Surrogate-model predictions

3C-SiC, As in place of one Si atom next to Ga in place of one Si atom by ML-predicted HSE06 => pair binding energy for a Fermi level at mid-gap 0.45 eV
sapphire (Al2O3), first-neighbour pair formed by the O_Al substitutional defect and an interstitial O atom by estimated HSE06 (remark: shallow levels aren't counted) => depth of the +2/+1 level below the CBM 7 eV
polar orthorhombic HfO2, Br_O substitutional defect paired with Ti on the Hf sublattice at nearest-neighbour distance by ML-HSE06 => reaction energy gain for Br_O(+3) + Ti_Hf(0) → Br_O–Ti_Hf(+3) 0.8 eV